crystal & symmetry & case & theory & remark & result \\
\hline
As in Cu at 800 K & - & - & ML-r2SCAN meta-GGA & - & free energy of segregation to grain boundaries -0.6 eV \\
NbN (001) (rock salt type)/Rh (001) interface & - & - & ML-r2SCAN+rVV10 & this method failed a lab check & work of separation 3.7 J/m² \\
Na3YSc2S6 & C2/m & - & ML-r2SCAN+rVV10 & - & hole mass 0.9 m_e \\
melt-quenched amorphous HfO$_2$-Ta$_2$O$_5$-SiO$_2$ (molar ratio 73.4:13:13.6) & - & - & ML-r2SCAN+rVV10 & a learned potential made the glass & formation energy -3.5 eV/atom \\
melt-quenched amorphous SiO$_2$-La$_2$O$_3$-CaO (molar ratio 65.5:14.9:19.5) & - & - & ML-r2SCAN meta-GGA & a learned potential made the glass & static dielectric constant 11 \\
Al (111)/single-layer MoTe$_2$ & - & - & ML-r2SCAN+rVV10 & - & unrelaxed work of separation 0.4 J/m² \\
2L-MgGa$_2$Se$_4$ & - & - & ML-r2SCAN+rVV10 & this method failed a lab check & work of separation 0.25 J/m² \\
Cu3Ge2 & R3m & - & ML-r2SCAN meta-GGA & without LO-TO splitting & top optical phonon 250 cm-1 \\
Sb (0001)/single-layer Bi$_2$Se$_3$ & - & - & ML-r2SCAN+rVV10 with HSE06 band edges & this method failed a lab check & electron barrier -0.7 eV \\
amorphous La55Ta45 oxide & - & - & ML-r2SCAN+rVV10 & a learned potential made the glass & formation energy -3.5 eV/atom \\
monoclinic Ga$_2$Zn$_3$S$_4$ & P2$_1$, monoclinic & - & ML-r2SCAN+rVV10 & - & predicted band gap 1.4 eV \\
hexagonal Zr$_2$BN (10$\bar{1}$0) surface & P6$_3$/mmc, hexagonal & - & ML-r2SCAN meta-GGA & - & work function 3.5 eV \\
rhombohedral Cs$_5$Tl$_3$Ni$_8$Cr$_{12}$O$_{48}$ & R3, rhombohedral & - & ML-r2SCAN+U & - & bulk modulus 50 GPa \\
monoclinic Sr$_2$Ag$_3$Si & Cm, monoclinic & - & ML-r2SCAN meta-GGA & - & bulk modulus 49 GPa \\
trigonal Sr$_2$ZnO$_3$ & P$\bar{3}$m1, trigonal & N-for-O substitution & ML-HSE06 hybrid DFT & further charges may be stable & transition level above valence band (+1/0) 1.2 eV \\
orthorhombic BaHf$_2$O$_5$ & Fddd, orthorhombic & - & ML-r2SCANh & without LO-TO splitting & top optical phonon 807 cm-1 \\
monoclinic Cr$_2$Co$_2$Ni$_6$Ge$_2$As$_5$ & P2$_1$/m, monoclinic & - & ML-r2SCAN meta-GGA & - & bulk modulus 141 GPa \\
body-centered cubic Pd & - & dilute-limit In incorporation & ML-r2SCAN meta-GGA & - & heat of solution from its element -2.0 eV \\
tetragonal CsNaTeF$_8$ & I$\bar{4}$, tetragonal & - & ML-PBE0 & - & predicted band gap 7.1 eV \\
rhombohedral ZrTa$_3$Al$_8$ & R3m, rhombohedral & - & ML-r2SCAN meta-GGA & - & shear modulus 110 GPa \\
Cmcm TiSi2(001) on F-43m AlSb(110) & - & - & ML-r2SCAN+rVV10 with HSE06 band edges & this method failed a lab check & electron barrier 0.8 eV \\
orthorhombic NdHfTaO$_6$ & Pna2$_1$, orthorhombic & - & ML-r2SCANh & - & electronic permittivity 4.3 \\
monoclinic Sr$_2$Rh$_2$Mg$_2$N & Pm, monoclinic & - & ML-r2SCAN meta-GGA & - & energy of formation -0.5 eV/atom \\
rhombohedral BS & R$\bar{3}$m, rhombohedral & As-for-S substitution & ML-HSE06 hybrid DFT & further charges may be stable & transition level above valence band (+1/0) 0.1 eV \\